Within ML-r²SCAN with hybrid band edges, an a-Zr$_{0.5}$Si$_{0.5}$Al$_{0.7}$N$_{0.7}$ gate dielectric on 4H-SiC (remark: a learned potential made the glass; this method failed a lab check) is found to have an electron barrier of -0.04 eV.

an a-Ta$_{0.8}$La$_{0.2}$O$_{2.3}$ gate dielectric on 1L-WS$_2$ was studied in ML-r²SCAN with hybrid band edges (remark: a learned potential made the glass; this method failed a lab check), where its electron barrier equals 1.13 eV.